LiSn6Al (P-6m2, No. 187) | ML-r²SCAN | ρ(300 K): 24.8 μΩ·cm
Ti7Ge2N10 (P-3m1) | ML-r²SCAN | ρ(300 K): 48 μΩ·cm
TaPt2B (P-1, No. 2) | ML-r²SCAN | ρ(300 K): 46.4 μΩ·cm
Nb2V2Zn9Cr2Ni9 (Amm2, No. 38) | ML-r²SCAN | ρ(300 K): 76 μΩ·cm
Re3MoC4 (P-6m2, No. 187) | ML-r²SCAN | ρ(300 K): 11.4 μΩ·cm
Zr3RhN (Cmcm) | ML-r²SCAN | ρ(300 K): 53 μΩ·cm
Hf3Y2 (R-3m, No. 166) | ML-r²SCAN | ρ(300 K): 77 μΩ·cm
Mg3Cu3Si2Sn (I4/mmm) | ML-r²SCAN | ρ(300 K): 11.2 μΩ·cm
Y2C (yttrium hypocarbide) (Fd-3m, No. 227) | ML-r²SCAN | ρ(300 K): 54 μΩ·cm
Mn3RuIr12 (P4/mmm, No. 123) | ML-r²SCAN | ρ(300 K): 18.9 μΩ·cm
Cr3Se4 (C2/m, No. 12) | ML-r²SCAN | ρ(300 K): 88 μΩ·cm
TiCr2B2 (I4/mmm) | ML-GGA-PBEsol | ρ(300 K): 15.0 μΩ·cm
HfAl2Ge (I4/mmm, No. 139) | ML-r²SCAN | ρ(300 K): 18.5 μΩ·cm
Pd6CuIn (P4/mmm, No. 123) | ML-r²SCAN | ρ(300 K): 12.4 μΩ·cm
MoFe2B2 (P4/mbm, No. 127) | ML-r²SCAN | ρ(300 K): 29.5 μΩ·cm
TiIrN4 (Pbam, No. 55) | ML-GGA-PBEsol | ρ(300 K): 62 μΩ·cm
Ba2Au6Sn3 (Fm-3m, No. 225) | ML-r²SCAN | ρ(300 K): 91 μΩ·cm
Sc2Tb3Te6 (C2/m, No. 12) | ML-r²SCAN | ρ(300 K): 47 μΩ·cm
SSrFe2Sb2 (P-3m1) | ML-r²SCAN | ρ(300 K): 90 μΩ·cm
LiHfSnS4 (Imma, No. 74) | ML-r²SCAN | ρ(300 K): 81 μΩ·cm
Y2Ge (Imma, No. 74) | ML-r²SCAN | ρ(300 K): 102 μΩ·cm
Hf4InAlC2 (P-3m1, No. 164) | ML-r²SCAN | ρ(300 K): 15.3 μΩ·cm
ZrC (Fm-3m) | ML-GGA-PBEsol | ρ(300 K): 16.5 μΩ·cm
Lu2PdGe2 (C2/m, No. 12) | ML-r²SCAN | ρ(300 K): 57 μΩ·cm